{"formula": "BiI2F", "sg": "P63/mmc", "xc": "ML-r2SCAN+rVV10", "estimated energy band gap [eV]": 2.12}
{"formula": "CaYSn6", "sg": "P4/mmm", "xc": "ML-r2SCAN", "plasma frequency ωp [eV]": 6.24}
{"formula": "Be2Sn2SbP3(001)", "sg": "C2", "xc": "ML-r2SCAN", "VBM depth below vacuum [eV]": 4.77}
{"formula": "CaZrO3 (001)–Co (0001) interface", "xc": "ML-r2SCAN+rVV10", "remark": "this method failed a lab check", "interface separation energy [J/m^2]": 1.46}